interface of Ba₀.₅Pb₀.₅ZrO₃ with K₀.₅Ag₀.₅Ta₀.₂₅Nb₀.₇₅O₃ (substrate: KTaO₃(001))
functional: an ML model of a dielectric-dependent hybrid + spin-orbit coupling
remark: this method failed a lab check
electron barrier from the first layer into the second: -1.6 eV